Neural-network predictions (not calculations).

Task: estimate the ML-HSE06 result for F12 Na1 Rb2 Rh3 (space group P3m1, #156).
Answer: predicted band gap 3.51 eV

Task: estimate the ML-HSE06 result for AuInZrTe3 (space group Cmcm).
Answer: predicted band gap 0.00 eV